{"formula": "Mg₂ZnTeS₂", "sg": "Cmc2₁, #36", "case": "(310) surface", "xc": "ML-r2SCAN", "specific surface energy [J m⁻²]": 0.46}
{"formula": "CuBe2BS4", "sg": "I-4", "case": "(123) surface", "xc": "ML-r2SCAN", "specific surface energy [J m⁻²]": 0.71}
{"formula": "VSrAs", "sg": "Pnma, #62", "xc": "ML-PBEsol", "predicted band gap E_g [eV]": 0.00}
{"formula": "La₅Sn₃N", "sg": "C2/m, #12", "xc": "ML-PBEsol", "formation energy [eV per atom]": -0.95}
{"formula": "non-crystalline titanium yttrium boron oxide (Y/(Ti+Y+B) = 0.27, B/(Ti+Y+B) = 0.22)", "xc": "ML-r2SCAN", "remark": "a learned potential made the glass", "static relative permittivity": 19.7}
{"formula": "Y₆AsB₂", "sg": "C2/m, #12", "xc": "ML-r2SCAN", "plasma energy [eV]": 1.85}
{"formula": "ZrGe₂O₆", "sg": "C2/c, #15", "xc": "ML-r2SCAN", "electronic contribution to the dielectric constant from r2SCAN": 3.28}
{"formula": "MgUF₆", "sg": "R-3, #148", "xc": "ML-r2SCAN+U", "formation energy [eV per atom]": -3.90}